Estimates for ideal, clean interfaces

{"formula": "monoclinic Hf2Te(001)/hexagonal Re(0001) junction", "xc": "ML-estimated r²SCAN+rVV10", "work of separation W_sep [J m-2]": 2.45}